1. triclinic AlB8Co7GaZn7 (space group P-1, triclinic): ML-r2SCAN optical absorption per unit volume of a small spherical particle in water between 700 and 1350 nm 4.54 μm²/μm³
2. hexagonal Cu4GaSr (space group P-6m2, hexagonal): ML-r2SCAN average acoustic velocity 2.48 km s⁻¹
3. orthorhombic Ba3GaNa (space group Cmcm, orthorhombic): ML-r2SCAN+rVV10 cohesive energy (E_coh) 2.33 eV atom⁻¹
4. cubic CaNSc3 (space group Pm-3m, cubic): ML-r2SCAN transverse speed of sound 3.91 km s⁻¹